Estimated by a model fitted to DFT

Crystal  System  Theory  Result
ferroelectric orthorhombic hafnium(IV) oxide  Na–C defect pair (Na_Hf–C_O)  ML-HSE06  Eb (neutral defects, positive if bound) 7.64 eV
β-trisilicon tetranitride  vacancy–B defect pair (v_Si–B_Si)  ML-estimated HSE06  Eb (B_Si (q = 0) + v_Si (q = 0) + h⁺ -> (B_Si-v_Si) (q = +1), positive if bound) 1.69 eV